Surrogate-model predictions

Formula  Case  Theory  Remark  Transition level above valence band (-1/-2) [eV]
4H-carborundum  (Al_{C} + Be_{Si}) complex  ML-estimated HSE06  shallow levels aren't counted  2.19